Machine-learning estimates (not calculations).

Compound; Symmetry; System; Functional; Remark; Result
WNiSr2O6; P21/c; 300 K; ML-r2SCAN; -; isotopically pure lattice thermal conductivity 3.2 W/(m K)
Co2B(110) [I4/mcm]/LaAlO3(10-11) [R-3c] interface, lattice match 4; -; -; ML-r²SCAN+rVV10; this method failed a lab check; ideal work of separation 1.7 J m⁻²
amorphous Al0.84Si0.16O0.909N0.448; -; -; ML-r2SCAN; a learned potential made the glass; static dielectric constant 9
NaInAs6Os9S14; P21; (001) slab, from the bulk band edges; ML-HSE06; -; IP 5.2 eV
FeCo(110) [Pm-3m] contact to SrMg2As2(10-11) [P-3m1]; -; -; ML-r²SCAN+rVV10 with HSE06 band edges; this method failed a lab check; electron Schottky barrier 0.5 eV
V(110)/ThO2(111) interface; -; -; ML-r²SCAN+rVV10; this method failed a lab check; ideal work of separation 1.9 J m⁻²
In2Sr; Imma; neutral missing In atom (v_In), at the In-rich extreme; ML-r2SCAN; -; defect formation enthalpy ΔH_f 1.3 eV
amorphous Si8Te69Se23; -; -; ML-r²SCAN+rVV10; a learned potential made the glass; tensile modulus 17 GPa